ML-DFT (r2SCAN) gives HfFeCu$_2$Si$_3$Pd$_6$ (#74) an ε$_2$^inter(1 eV) of 38.8.
ML-DFT (r2SCAN) predicts that Au$_8$Bi$_4$CuZnCa$_2$ (#79) has an ε$_2$^inter(1 eV) of 49.2.
ML-DFT (r2SCAN) gives Pt$_3$RhSc$_3$ (#148) an ε$_2$^inter(1 eV) of 44.4.
ML-DFT (r2SCAN) predicts that TbOsSi (Pnma) has an ε$_2$^inter(1 eV) of 23.9.
ML-DFT (r2SCAN) predicts that Ir$_2$Y$_3$Ca$_2$ (#12) has an ε$_2$^inter(1 eV) of 30.8.
ML-DFT (r2SCAN) gives NbAu5Co2 (I4/mmm) an ε$_2$^inter(1 eV) of 46.1.
ML-r²SCAN+rVV10 gives BaTa3O8 (Cmmm) an ε$_2$^inter(1 eV) of 1.01.
ML-DFT (r2SCAN) gives VCr$_5$ (#65) an ε$_2$^inter(1 eV) of 13.9.